According to ML-rev-vdW-DF2, the (22-1) surface of Li4N3 (space group C2/c) has a workfunction of 2.44 eV.